A fitted model's guesses for real and hypothetical materials.

Formula & Symmetry & Theory & ρ$_{calc}$ [g/cm^3] \\
\hline
Ba1 Hg2 S5 Zn2 & P222$_{1}$, #17 & ML-r2SCAN+rVV10 & 5.83 \\